{"formula": "NaNbO3/Ca0.5Pb0.5Zr0.5Sn0.5O3 on NaTa0.5Sb0.5O3(001)", "xc": "an ML model of a dielectric-dependent hybrid + SOC", "remark": "this method failed a lab check", "conduction-band edge of Ca0.5Pb0.5Zr0.5Sn0.5O3 above that of NaNbO3 [eV]": 2.00}
{"formula": "hexagonal lithium arsenide (0001)/tetragonal CZTS(100) junction", "xc": "ML-r²SCAN+rVV10 with HSE06 band edges", "valence-band edge of Li3As above that of Cu2ZnSnS4 [eV]": 0.67}
{"formula": "niobium(110)/corundum-structured indium oxide (0001) interface", "xc": "ML-r²SCAN+rVV10 with HSE06 band edges", "n-SBH [eV]": -0.74}
{"formula": "BaRuMg", "sg": "C2/m", "xc": "ML-r²SCAN", "Drude plasma frequency [eV]": 2.62}
{"formula": "GeS2", "sg": "P63mc", "case": "S on Ge's site, in the growth that favours it most", "xc": "ML-r²SCAN+rVV10 with HSE06 band edges", "remark": "further charges may be stable", "formation energy for EF in the middle of the band gap [eV]": 1.63}
{"formula": "InSbTeS2", "sg": "R3m", "case": "(01-18) surface", "xc": "ML-r²SCAN", "surface energy [J/m^2]": 0.22}
{"formula": "Tl2GeTe3(100) surface", "sg": "Pnma", "xc": "ML-r²SCAN+rVV10", "ionization potential (IP) [eV]": 4.55}
{"formula": "NaTh4Y4", "sg": "Pnma", "case": "(100) surface", "xc": "ML-r²SCAN", "surface energy [J/m^2]": 0.87}
{"formula": "TmAgIn", "sg": "P-62m", "xc": "ML-r²SCAN", "G [GPa]": 38.0}
{"formula": "(Ta2O5)0.587(TiO2)0.238(ZnO)0.175 glass", "xc": "ML-r²SCAN", "remark": "a learned potential made the glass", "static dielectric constant ε0": 20.1}
{"formula": "Ba5CrIn2Ir3", "sg": "C2/c", "xc": "ML-r²SCAN", "electrical resistivity at 300 K [μΩ-cm]": 152}
{"formula": "bilayer CdSeO3(H2O)", "xc": "ML-r²SCAN+rVV10", "remark": "this method failed a lab check", "ideal work of separation [J/m^2]": 0.256}
{"formula": "Na4Cu3V3O12Cl", "sg": "P-43n", "xc": "ML-r²SCAN", "high-frequency dielectric constant ε∞ (r2SCAN)": 3.55}
{"formula": "Ti2Ru6C(103) surface", "sg": "I4/mmm", "xc": "ML-r²SCAN", "vacuum work function [eV]": 4.43}
{"formula": "TiZrON2", "sg": "I4mm", "xc": "ML-r²SCAN", "low-frequency dielectric constant": 24.9}
{"formula": "LaNiCuSi2", "sg": "I-4m2", "xc": "ML-r²SCAN", "ΔHf [eV/atom]": -0.67}
{"formula": "YVOSe2", "sg": "C2/m", "xc": "ML-r²SCAN", "ΔHf [eV/atom]": -2.17}
{"formula": "bilayer CoC2N2S2", "xc": "ML-r²SCAN+rVV10", "remark": "this method failed a lab check", "ideal work of separation [J/m^2]": 0.219}
{"formula": "In2AlN3", "sg": "I-4m2", "case": "migration of the N interstitial, path: the easiest", "xc": "ML-r²SCAN+rVV10 on a learned potential's paths", "activation energy for migration [eV]": 1.59}
{"formula": "Al2O3–La2O3 glass (94 mol% Al2O3, 6 mol% La2O3)", "xc": "ML-r²SCAN+rVV10", "remark": "a learned potential made the glass", "density (d) [g/cc]": 3.44}
{"formula": "film of LaPb3 on indium phosphide (100)", "xc": "ML-r²SCAN", "interfacial energy per unit area (γ_int) [J/m^2]": -0.11}
{"formula": "film of AuSn on InGaP2(110)", "xc": "ML-r²SCAN with HSE06 band edges", "remark": "this method failed a lab check", "n-SBH [eV]": 1.00}
{"formula": "Pm4CoNi3", "sg": "Cmcm", "xc": "ML-r²SCAN", "bulk elastic modulus [GPa]": 67}
{"formula": "Pd2Co4AlGa", "sg": "R-3m", "case": "(10-10) surface", "xc": "ML-r²SCAN", "vacuum work function [eV]": 4.64}